Estimates for ideal, clean interfaces

With ML-predicted r2SCAN+rVV10, we obtain for trigonal SrMg₂Bi₂ (0001) on hexagonal Li₃P (101̄0) a W_sep of 0.74 J/m2.

Calculations on tetragonal Ti₄O₅ (101) on cubic NiSi₂ (111) with ML-predicted r2SCAN+rVV10 yield a W_sep of 3.34 J/m2.

Calculations on hexagonal NdGa₂ (0001) on hexagonal WS₂ (0001) with ML-predicted r2SCAN+rVV10 (remark: this method failed a lab check: work of separation) yield a W_sep of 1.28 J/m2.

Calculations on tetragonal VNi₃ (112) on tetragonal Si₃Ge (112) [diamond structure (110)] with ML-predicted r2SCAN+rVV10 (remark: this method failed a lab check: work of separation) yield a W_sep of 3.75 J/m2.